Surrogate-model predictions

With estimated r2SCAN+rVV10, we obtain for the cubic TiIr₃ (111)/hexagonal YB₂ (101̄1) interface a work of separation of 4.2 J/m². Calculations on the cubic Nb₃Sn (110)/cubic RuAl (111) interface with estimated r2SCAN+rVV10 yield a work of separation of 5.6 J/m². With estimated r2SCAN+rVV10, we obtain for P63/mmc Ti2GaC(0001) on Fd-3m C(111) (remark: this method failed a lab check: work of separation) a work of separation of 7 J/m². With estimated r2SCAN+rVV10, we obtain for Al3Sc(111) on NiGe(011) (MnP structure) (remark: this method has passed no lab check, and failed one on pairs that react) a work of separation of 2.4 J/m². Calculations on the orthorhombic BaCO₃ (001)/rhombohedral RbHoSe₂ (101̄1) interface with estimated r2SCAN+rVV10 yield a work of separation of 0.5 J/m². Calculations on the monoclinic Cu₂GeS₃ (010)/trigonal Mg₃Nb₆O₁₁ (112̄0) interface with estimated r2SCAN+rVV10 yield a work of separation of 1.5 J/m². With estimated r2SCAN+rVV10, we obtain for the hexagonal YGa₂ (101̄1)/hexagonal SrP (101̄0) interface (remark: this method failed a lab check: work of separation) a work of separation of 1.5 J/m². With estimated r2SCAN+rVV10, we obtain for the cubic NaF (100)/monoclinic In₂Si₂O₇ (010) interface a work of separation of 0.9 J/m². With estimated r2SCAN+rVV10, we obtain for I4/mmm WSi2(001) on P-3m1 Ta2C(01-11) a work of separation of 3.8 J/m². Calculations on the cubic CoCr₂O₄ (100)/cubic ZnGa₂O₄ (100) interface with estimated r2SCAN+rVV10 yield a work of separation of 5.1 J/m². With estimated r2SCAN+rVV10, we obtain for I41/amd YSi2(101) on Cmcm ZrSi2(010) a work of separation of 2.7 J/m². Calculations on the tetragonal WB (001)/trigonal SrMg₂Bi₂ (101̄1) interface with estimated r2SCAN+rVV10 (remark: this method failed a lab check: work of separation) yield a work of separation of 1.2 J/m².